{"formula": "CaZnS2", "sg": "#36", "xc": "ML-hybrid DFT (HSE06)", "ε∞": 5.0}
{"formula": "Sr2CoSbO6", "sg": "#12", "xc": "ML-hybrid DFT (HSE06)", "ε∞": 4.6}
{"formula": "CdGaCl4", "sg": "#2", "xc": "ML-hybrid DFT (HSE06)", "ε∞": 3.1}
{"formula": "SiBPN4", "sg": "#146", "xc": "ML-hybrid DFT (HSE06)", "ε∞": 3.7}
{"formula": "Sr3CuPtO6", "sg": "C2/c", "xc": "ML-r2SCAN and HSE06", "ε∞": 4.2}
{"formula": "Tl2GeCl6", "sg": "#225", "xc": "ML-r2SCAN and r2SCAN+rVV10", "ε∞": 3.9}
{"formula": "NH4NaPO3F", "sg": "#14", "xc": "ML-hybrid DFT (HSE06)", "ε∞": 2.2}
{"formula": "Ba3ScInS6", "sg": "#167", "xc": "ML-r2SCAN and r2SCAN+rVV10", "ε∞": 5.6}
{"formula": "RbClO4", "sg": "Pnma", "xc": "ML-DFT (r2SCAN)", "ε∞": 2.2}
{"formula": "Sc2TiO5", "sg": "#15", "xc": "ML-DFT (r2SCAN)", "r2SCAN electronic dielectric constant": 5.0}
{"formula": "Ba2NdRuO6", "sg": "#12", "xc": "ML-hybrid DFT (HSE06)", "ε∞": 5.0}
{"formula": "Cs3SmP2S8", "sg": "#44", "xc": "ML-DFT (r2SCAN)", "r2SCAN electronic dielectric constant": 3.9}
{"formula": "Sr3GeS4", "sg": "#31", "xc": "ML-r2SCAN and r2SCAN+rVV10", "ε∞": 5.3}
{"formula": "NaBa3As3", "sg": "#62", "xc": "ML-DFT (r2SCAN)", "r2SCAN electronic dielectric constant": 8}
{"formula": "Pb2TiOF6", "sg": "#173", "xc": "ML-DFT (r2SCAN)", "ε∞": 3.4}
{"formula": "TbTmVHO5", "sg": "#141", "xc": "ML-r2SCANh", "ε∞": 3.9}
{"formula": "SrYInGeO6", "sg": "Pc", "xc": "ML-DFT (r2SCAN)", "r2SCAN electronic dielectric constant": 4.1}
{"formula": "KLi2TaSi4Te6O6", "sg": "#5", "xc": "ML-hybrid DFT (HSE06)", "ε∞": 4.6}
{"formula": "NaIrSe2", "sg": "Fd-3m", "xc": "ML-DFT (r2SCAN)", "r2SCAN electronic dielectric constant": 10}
{"formula": "Rb7AlRe7F45", "sg": "#2", "xc": "ML-hybrid DFT (HSE06)", "ε∞": 2.2}
{"formula": "Gd2Ge2O7 (gadolinium pyrogermanate)", "sg": "#2", "xc": "ML-hybrid DFT (HSE06)", "ε∞": 3.5}
{"formula": "CoSnS3", "sg": "P21/c", "xc": "ML-HSE06, on the structure from r2SCAN+rVV10", "ε∞ (HSE06)": 9}
{"formula": "VBe(O2)2", "sg": "#12", "xc": "ML-hybrid DFT (HSE06)", "ε∞": 4.1}
{"formula": "Sc2ZrO5", "sg": "#1", "xc": "ML-PBEsol+U", "ε∞": 4.6}
{"formula": "CsKSnSe2S", "sg": "#12", "xc": "ML-hybrid DFT (HSE06)", "ε∞": 3.8}
{"formula": "Li3SbS4 (lithium thioantimonate)", "sg": "#217", "xc": "ML-r2SCAN and r2SCAN+rVV10", "ε∞": 5.2}
{"formula": "CN", "sg": "F-43m", "xc": "ML-hybrid DFT (HSE06)", "ε∞": 4.3}
{"formula": "Na4Sc3FeCo2Ge2O14", "sg": "#7", "xc": "ML-hybrid DFT (HSE06)", "ε∞": 3.6}
{"formula": "KNaSn5Sb6", "sg": "#15", "xc": "ML-hybrid DFT (HSE06)", "ε∞": 13}
{"formula": "Ba5Sc3Ag3Te6Pb4Se9", "sg": "#2", "xc": "ML-r2SCAN and r2SCAN+rVV10", "ε∞": 10}
{"formula": "SrEu2Ho6Te12", "sg": "#225", "xc": "ML-r2SCAN and r2SCAN+rVV10", "ε∞": 7.8}
{"formula": "MnGa2SnO6", "sg": "R3", "xc": "ML-hybrid DFT (HSE06)", "ε∞": 4.0}